# Estimates from a network trained on simulations for possibly hypothetical materials (not simulated directly)

[ML-r2SCAN meta-GGA] Ba2B2Te5 (space group Cmc21): bulk modulus K = 20 GPa
[ML-r2SCAN meta-GGA] BaY₃(BO₃)₄ (01-12) surface (space group No. 155): surface energy = 0.8 J m-2
[ML-r2SCAN meta-GGA] CoAl₂Si (space group No. 62), Co–Al antisite pair, charge: 0: formation energy of a pair of neighbouring anti-site defects = 2.5 eV
[ML-r2SCAN meta-GGA] Ba₂HgSi (111) surface (space group No. 225): IP = 2.3 eV
[ML-r2SCAN+rVV10] HfNBr bilayer (remark: this method failed a lab check): work of adhesion (Wad) = 0.25 J m-2
[ML-RPBE] NbCuGe (space group Pnma), (210) surface: DFT-RPBE adsorption energy E_ads of C = 2.5 eV
[ML-r2SCAN+rVV10 with HSE06 band edges] C2/m Y₂Si₂O₇(110) on top of P4/nmm LaOBr(001): valence band offset Ev(film) − Ev(substrate) = 0.2 eV
[ML-r2SCAN with HSE06 band edges] Al₁₇O₂₁N₃ (space group No. 1), Se incorporated on the N sublattice, in the growth that favours it most (remark: further charges may be stable): E_form (EF at midgap) = 2.7 eV